TlKBeCdSe$_4$ [P222$_1$, no. 17], neutral thallium vacancy defect, Tl-rich growth conditions by ML-r2SCAN => formation energy 2.61 eV
CaHf$_3$N$_4$ [R-3m, no. 166], neutral nitrogen vacancy defect, N-rich growth conditions by ML-r2SCAN => formation energy 4.14 eV
Na$_7$Cu$_2$Mg$_2$TlAs$_4$ [P1, no. 1], neutral magnesium vacancy defect, Mg-rich growth conditions by ML-r²SCAN+rVV10 => formation energy 2.08 eV
Sr(NO$_2$)$_2$·H$_2$O [P2$_1$, no. 4], neutral oxygen vacancy defect, O-rich growth conditions by ML-PBEsol => formation energy 1.36 eV
Zn$_3$Cu$_6$Si$_2$Ge$_3$S$_{14}$ [Pc, no. 7], neutral zinc vacancy defect, Zn-rich growth conditions by ML-r²SCAN+rVV10 => formation energy 1.76 eV
La$_8$ScSn$_3$Ru$_4$O$_{24}$ [P-1, no. 2], neutral oxygen vacancy defect, O-rich growth conditions by ML-r2SCAN => formation energy 4.25 eV
SrPt2Si2 [P4/nmm], neutral Pt vacancy, Pt-rich by ML-r2SCAN => formation energy 1.77 eV
RaCuNbS$_4$ [I-4, no. 82], neutral sulfur vacancy defect, S-rich growth conditions by ML-r²SCAN+rVV10 => formation energy 3.64 eV
ThPdCu$_3$ [Cmcm, no. 63], neutral thorium vacancy defect, Th-rich growth conditions by ML-PBEsol => formation energy 3.77 eV
ScTi$_4$Mn$_2$ [I4/mmm, no. 139], neutral scandium vacancy defect, Sc-rich growth conditions by ML-r2SCAN => formation energy 2.58 eV
GdMoB$_4$ [Cmmm, no. 65], neutral molybdenum vacancy defect, Mo-rich growth conditions by ML-r2SCAN => formation energy 3.32 eV
Nb2NiSe7 [C2/m], neutral Se vacancy, Se-rich by ML-r²SCAN+rVV10 => formation energy 0.93 eV
La$_5$CoIn$_2$ [Pbam, no. 55], neutral lanthanum vacancy defect, La-rich growth conditions by ML-r2SCAN => formation energy 1.58 eV
Sr$_7$Al$_2$F$_9$ [P312, no. 149], neutral fluorine vacancy defect, F-rich growth conditions by ML-r²SCAN+rVV10 => formation energy 6.39 eV
Sc$_7$NbB$_{24}$O$_{48}$ [P1, no. 1], neutral oxygen vacancy defect, O-rich growth conditions by ML-r2SCAN => formation energy 5.87 eV
Mg$_3$MnIn$_6$Po$_{12}$At$_2$ [P-1, no. 2], neutral indium vacancy defect, In-rich growth conditions by ML-r²SCAN+rVV10 => formation energy 1.59 eV
Na$_2$HfZn$_3$ [Pmm2, no. 25], neutral zinc vacancy defect, Zn-rich growth conditions by ML-r2SCAN => formation energy 0.85 eV
Ca$_2$Nb$_6$SiIr$_{12}$ [P4/mmm, no. 123], neutral iridium vacancy defect, Ir-rich growth conditions by ML-r2SCAN => formation energy 1.54 eV
ScInN$_2$ [Pmc2$_1$, no. 26], neutral indium vacancy defect, In-rich growth conditions by ML-r2SCAN => formation energy 5.89 eV
Co7Ni7MoPt [P4/nmm], neutral Pt vacancy, Pt-rich by ML-r2SCAN => formation energy 2.02 eV
Mg3Ga9Ge2W3Br [Immm], neutral Ge vacancy, Ge-rich by ML-r2SCAN => formation energy 1.38 eV
HfMnAs [Pnma, no. 62], neutral arsenic vacancy defect, As-rich growth conditions by ML-r2SCAN => formation energy 3.57 eV
HfNiRhPt [Pmmm, no. 47], neutral rhodium vacancy defect, Rh-rich growth conditions by ML-r2SCAN => formation energy 2.28 eV
Ca$_2$ZnMoO$_6$ [P2$_1$/c, no. 14], neutral oxygen vacancy defect, O-rich growth conditions by ML-r2SCAN => formation energy 4.68 eV